Compound	Symmetry	Case	Method	Remark	Result
LaIr$_{2}$/ZnO (000-1) stack	-	-	ML-r2SCAN with HSE06 band edges	this method failed a lab check	n-SBH 0.05 eV
As (0001)–ML InSe interface	-	-	ML-r2SCAN+rVV10	-	unrelaxed W$_{sep}$ 0.23 J/m2
trigonal Tc$_{2}$CaO$_{8}$	#164	-	ML-r2SCAN+rVV10	-	ΔH$_{f}$ -1.99 eV/atom
rhombohedral CrMgF$_{6}$(01-12)	#148	from the bulk band edges	ML-r2SCAN+U	-	IP 9.27 eV